Machine-learning estimates, not calculations

{"compound": "olivine-type BeAl2O4(100) with an α-Mg3Sb2(10-11) overlayer", "method": "ML-predicted r2SCAN+rVV10", "work of separation [J/m²]": 2.02}
{"compound": "hexagonal InGaO3(0001) with a rhombohedral As(0001) overlayer", "method": "ML-predicted r2SCAN+rVV10", "remark": "this method failed a lab check: work of separation", "work of separation [J/m²]": 0.36}
{"compound": "monoclinic CuAl(10-1) with a hexagonal Co(0001) overlayer", "method": "ML-predicted r2SCAN+rVV10", "work of separation [J/m²]": 3.28}
{"compound": "cubic Xe(110) with a chalcopyrite CuAlTe2(103) overlayer", "method": "ML-predicted r2SCAN+rVV10", "work of separation [J/m²]": 0.17}
{"compound": "rock-salt TmN(100) with a D022 NbGa3(112) overlayer", "method": "ML-predicted r2SCAN+rVV10", "remark": "this method failed a lab check: work of separation", "work of separation [J/m²]": 1.67}
{"compound": "hexagonal ZnO(10-10) with a Td-WTe2(001) overlayer", "method": "ML-predicted r2SCAN+rVV10", "remark": "this method failed a lab check: work of separation", "work of separation [J/m²]": 0.45}
{"compound": "Ag(111)–NiSi(111) interface", "method": "ML-predicted r2SCAN+rVV10", "remark": "this method has passed no lab check, and failed one on pairs that react", "work of separation [J/m²]": 2.16}
{"compound": "orthorhombic perovskite SrRuO3(100) with a cubic LaMg(110) overlayer", "method": "ML-predicted r2SCAN+rVV10", "work of separation [J/m²]": 4.09}
{"compound": "monoclinic Ga2O3(100) with a pyrite-type PdSb2(100) overlayer", "method": "ML-predicted r2SCAN+rVV10", "remark": "this method failed a lab check: work of separation", "work of separation [J/m²]": 0.38}
{"compound": "trigonal MgI2(0001) with a cubic CoSi2(111) overlayer", "method": "ML-predicted r2SCAN+rVV10", "remark": "this method failed a lab check: work of separation", "work of separation [J/m²]": 0.34}
{"compound": "cubic V3Ge(100) with a β-Mo2N(001) overlayer", "method": "ML-predicted r2SCAN+rVV10", "work of separation [J/m²]": 3.89}
{"compound": "marcasite-type CuSe2(001) with an orthorhombic TiSi(001) overlayer", "method": "ML-predicted r2SCAN+rVV10", "work of separation [J/m²]": 2.11}